Mg2Zr (space group P4/mbm) by ML-DFT-r2SCAN → r.m.s. Fermi speed 4.28 ×10⁵ m/s
monoclinic Nb1 Te3 (space group P2_1/m) by ML-r2SCAN+rVV10 → r.m.s. Fermi speed 5.40 ×10⁵ m/s